Estimates for ideal, clean interfaces

* rock-salt TbTe(100)/cubic C(111) interface: estimated r²SCAN+rVV10 (remark: this method failed a lab check: work of separation) work of separation 2.97 J/m²
* orthorhombic ScAlO<sub>3</sub>(100)/rhombohedral BaGeF<sub>6</sub>(01-12) interface: estimated r²SCAN+rVV10 work of separation 1.36 J/m²
* cubic ScPt(110)/A15 Nb<sub>3</sub>Au(110) interface: estimated r²SCAN+rVV10 work of separation 3.39 J/m²
* B2 VTc(110)/fcc Rh(100) interface: estimated r²SCAN+rVV10 work of separation 5.69 J/m²
* tetragonal FePt(100)/orthorhombic Sr<sub>2</sub>PdO<sub>3</sub>(001) interface: estimated r²SCAN+rVV10 (remark: this method failed a lab check: work of separation) work of separation 1.19 J/m²
* Ti(0001) on W2B(101) (CuAl2 structure): estimated r²SCAN+rVV10 (remark: this method has passed no lab check, and failed one on pairs that react) work of separation 5.79 J/m²
* tetragonal Ti<sub>5</sub>Si<sub>4</sub>(001)/tetragonal Nb<sub>3</sub>Si<sub>2</sub>(100) interface: estimated r²SCAN+rVV10 work of separation 4.62 J/m²
* hexagonal MoC(11-20)/hexagonal ZrNi<sub>3</sub>(10-10) interface: estimated r²SCAN+rVV10 work of separation 4.47 J/m²
* CsCl-type YbPd(110)/cubic Ar(100) interface: estimated r²SCAN+rVV10 (remark: this method failed a lab check: work of separation) work of separation 0.18 J/m²
* Fd-3m LaRh2(110) on P63/mmc Ti(0001): estimated r²SCAN+rVV10 work of separation 4.49 J/m²
* cubic Rb<sub>2</sub>O(100)/cubic Li<sub>2</sub>AgSb(110) interface: estimated r²SCAN+rVV10 work of separation 0.31 J/m²
* C15 NdPt<sub>2</sub>(110)/orthorhombic SrSn(111) interface: estimated r²SCAN+rVV10 work of separation 2.05 J/m²
* fcc Al(111)/rhombohedral Ga<sub>3</sub>PO<sub>7</sub>(11-20) interface: estimated r²SCAN+rVV10 (remark: this method failed a lab check: work of separation) work of separation 2.44 J/m²
* pyrite-type PdAs<sub>2</sub>(110)/cubic ZrRh<sub>3</sub>(100) interface: estimated r²SCAN+rVV10 work of separation 3.47 J/m²
* hexagonal Hf(0001)/orthorhombic PtGe<sub>2</sub>(110) interface: estimated r²SCAN+rVV10 work of separation 3.41 J/m²
* fcc Al(111)/oP<sub>10</sub>-CrB<sub>4</sub>(001) interface: estimated r²SCAN+rVV10 work of separation 3.22 J/m²
* Fd-3m YNi2(100) on P63/mmc Re(10-11): estimated r²SCAN+rVV10 work of separation 4.4 J/m²
* Fm-3m Fe3Al(111) on Fm-3m Pd(111): estimated r²SCAN+rVV10 work of separation 4.07 J/m²
* pyrochlore Ca<sub>2</sub>Nb<sub>2</sub>O<sub>7</sub>(110)/trigonal Pr<sub>2</sub>O<sub>2</sub>Se(0001) interface: estimated r²SCAN+rVV10 work of separation 0.91 J/m²
* I4/mmm TiAl3(001) on P63/mmc Mo2GaC(0001): estimated r²SCAN+rVV10 work of separation 5.03 J/m²
* fcc Au(111)/chalcopyrite CuInTe<sub>2</sub>(110) interface: estimated r²SCAN+rVV10 (remark: this method failed a lab check: work of separation) work of separation 1.07 J/m²
* bcc Nb(110)/rhombohedral Ni<sub>3</sub>Se<sub>2</sub>(10-11) interface: estimated r²SCAN+rVV10 work of separation 3.09 J/m²
* zircon-type TaBO<sub>4</sub>(110)/trigonal SrGeTeO<sub>6</sub>(11-20) interface: estimated r²SCAN+rVV10 work of separation 1.61 J/m²
* P-3m1 La2O2S(01-11) on I41/a CaZnF4(101): estimated r²SCAN+rVV10 work of separation 1.06 J/m²
* B20 PdGa(100)/fcc Co(111) interface: estimated r²SCAN+rVV10 work of separation 3.17 J/m²
* orthorhombic TiGe<sub>2</sub>(010)/fcc Al(111) interface: estimated r²SCAN+rVV10 work of separation 2.03 J/m²
* cubic LaNi<sub>2</sub>(100)/pyroxene-type BiGaO<sub>3</sub>(100) interface: estimated r²SCAN+rVV10 (remark: this method failed a lab check: work of separation) work of separation 2.39 J/m²
* LiCl(110) covered by Na(110): estimated r²SCAN+rVV10 (remark: this method failed a lab check: a work of adhesion's change between two substrates) work of separation 0.3 J/m²
* β′-NbRu(101)/rhombohedral RbSmS<sub>2</sub>(10-14) interface: estimated r²SCAN+rVV10 (remark: this method failed a lab check: work of separation) work of separation 1.7 J/m²
* rhombohedral NiTiO<sub>3</sub>(0001)/trigonal MgI<sub>2</sub>(0001) interface: estimated r²SCAN+rVV10 work of separation 0.37 J/m²
* cubic Ca(111)/α2-Ti<sub>3</sub>Al(0001) interface: estimated r²SCAN+rVV10 work of separation 2.16 J/m²
* P-6m2 WN(0001) on P63mc CdS(0001)B: estimated r²SCAN+rVV10 (remark: this method failed a lab check: work of separation) work of separation 3.15 J/m²